Estimates for ideal, clean interfaces

estimated r2SCAN+rVV10 predicts that a film of hexagonal NbN(10-10) on rhombohedral PtTe(0001) has a work of separation per unit area of 0.5 J/m².
estimated r2SCAN+rVV10 gives a film of cubic NaCl(110) on tetragonal HfO2(001) a work of separation per unit area of 0.4 J/m².
estimated r2SCAN+rVV10 predicts that P6/mmm LaGa2(0001) on P-3m1 Ge2As2Te5(0001) (remark: this method failed a lab check: work of separation) has a work of separation per unit area of 2.2 J/m².
estimated r2SCAN+rVV10 predicts that a film of hexagonal Nb3S4(10-10) on cubic InP(110) (remark: this method failed a lab check: work of separation) has a work of separation per unit area of 1.2 J/m².